Machine-learning estimates, not calculations

Within estimated r2SCAN+rVV10, orthorhombic AuSn$_4$(010) deposited on orthorhombic PtGe$_2$(110) is found to have an ideal work of separation of 1.03 J m⁻².
Within estimated r2SCAN+rVV10, Fm-3m Rb2Se(110) on Pm-3m SrZrO3(110) is found to have an ideal work of separation of 0.83 J m⁻².
hexagonal Ho(0001) deposited on 1T'-MoTe$_2$(001) was studied in estimated r2SCAN+rVV10, where its ideal work of separation equals 1.98 J m⁻².
hexagonal WC(10$\bar{1}$1) deposited on cubic ZrRh$_3$(111) was studied in estimated r2SCAN+rVV10, where its ideal work of separation equals 4.77 J m⁻².
Fd-3m LuRh2(110) on Immm CsO(010) was studied in estimated r2SCAN+rVV10 (remark: this method failed a lab check: work of separation), where its ideal work of separation equals 1.21 J m⁻².
Within estimated r2SCAN+rVV10, hexagonal SrAg$_5$(11$\bar{2}$1) deposited on β-Ta$_2$N(10$\bar{1}$0) is found to have an ideal work of separation of 2.46 J m⁻².
Within estimated r2SCAN+rVV10, bcc Ta(111) deposited on C15 ScNi$_2$(111) is found to have an ideal work of separation of 5.53 J m⁻².
cubic ScPd$_3$(100) deposited on chalcopyrite-type CuPN$_2$(101) was studied in estimated r2SCAN+rVV10 (remark: this method failed a lab check: work of separation), where its ideal work of separation equals 3.24 J m⁻².
Within estimated r2SCAN+rVV10, L12 ScRh$_3$(111) deposited on cubic ScAs(100) is found to have an ideal work of separation of 2.51 J m⁻².
Within estimated r2SCAN+rVV10, a film of Cu(001) on Ca-terminated CaZrO$_3$(010) (remark: this method failed a lab check: a work of adhesion's change between two substrates) is found to have an ideal work of separation of 1.11 J m⁻².
bcc Ta(110) deposited on fcc Rh(111) was studied in estimated r2SCAN+rVV10, where its ideal work of separation equals 5.93 J m⁻².
α-Nd$_2$S$_3$(101) deposited on cubic CaSe(100) was studied in estimated r2SCAN+rVV10, where its ideal work of separation equals 0.61 J m⁻².
Within estimated r2SCAN+rVV10, Pnnm PtO2(110) on Fm-3m LiH(100) is found to have an ideal work of separation of 2.19 J m⁻².
Within estimated r2SCAN+rVV10, a film of Hf(0001) on LiTaO$_3$(11$\bar{2}$0) (remark: this method failed a lab check: a work of adhesion's change between two substrates) is found to have an ideal work of separation of 2.67 J m⁻².
monoclinic Sr$_2$Ru$_3$O$_{10}$(100) deposited on orthorhombic Ca$_3$SiO(110) was studied in estimated r2SCAN+rVV10 (remark: this method failed a lab check: work of separation), where its ideal work of separation equals 3.21 J m⁻².
Within estimated r2SCAN+rVV10, Pm-3m Sr3SnO(100) on C2/m TaSb2(10-1) is found to have an ideal work of separation of 1.48 J m⁻².
Within estimated r2SCAN+rVV10, rock-salt NaI(100) deposited on cubic LaP(100) is found to have an ideal work of separation of 0.29 J m⁻².
α-Pt$_2$Si(101) deposited on trigonal ZrSe$_2$(0001) was studied in estimated r2SCAN+rVV10 (remark: this method failed a lab check: work of separation), where its ideal work of separation equals 0.73 J m⁻².
A15 Nb$_3$Te(100) deposited on cubic HfC(100) was studied in estimated r2SCAN+rVV10, where its ideal work of separation equals 2.93 J m⁻².
orthorhombic NiSi(001) deposited on tetragonal Pd$_4$S(001) was studied in estimated r2SCAN+rVV10, where its ideal work of separation equals 4.17 J m⁻².
Within estimated r2SCAN+rVV10, Fm-3m MgSe(100) on Fm-3m RbF(100) is found to have an ideal work of separation of 0.55 J m⁻².
Within estimated r2SCAN+rVV10, cubic PbTe(100) deposited on tetragonal SnO$_2$(100) is found to have an ideal work of separation of 0.47 J m⁻².
Within estimated r2SCAN+rVV10, a film of K(110) on ZnTiO$_3$(0001) (remark: this method failed a lab check: a work of adhesion's change between two substrates) is found to have an ideal work of separation of 1.04 J m⁻².
Within estimated r2SCAN+rVV10, monoclinic CuAl(001) deposited on monoclinic NdS$_2$(100) (remark: this method failed a lab check: work of separation) is found to have an ideal work of separation of 1.42 J m⁻².
Within estimated r2SCAN+rVV10, rhombohedral Ni$_3$S$_2$(10$\bar{1}$1) deposited on tetragonal MnO$_2$(100) (remark: this method failed a lab check: work of separation) is found to have an ideal work of separation of 0.91 J m⁻².
orthorhombic FeAl$_6$(111) deposited on trigonal ZrTe$_2$(0001) was studied in estimated r2SCAN+rVV10, where its ideal work of separation equals 0.59 J m⁻².
Within estimated r2SCAN+rVV10, orthorhombic RuB$_2$(100) deposited on hexagonal Ti(10$\bar{1}$0) is found to have an ideal work of separation of 6.1 J m⁻².
Within estimated r2SCAN+rVV10, rhombohedral RbTmS$_2$(0001) deposited on orthorhombic Ca$_3$SiO(110) is found to have an ideal work of separation of 0.4 J m⁻².
Within estimated r2SCAN+rVV10, Au(111) on VB(111) (CrB structure) (remark: this method has passed no lab check, and failed one on pairs that react) is found to have an ideal work of separation of 3.01 J m⁻².
bcc Nb(110) deposited on CrB-type TaB(001) was studied in estimated r2SCAN+rVV10, where its ideal work of separation equals 4.65 J m⁻².
Within estimated r2SCAN+rVV10, tetragonal LaOF(100) deposited on orthorhombic LaInO$_3$(001) is found to have an ideal work of separation of 1.45 J m⁻².
monoclinic Ni$_3$Sn$_4$(001) deposited on cubic SrTl(100) was studied in estimated r2SCAN+rVV10, where its ideal work of separation equals 1.72 J m⁻².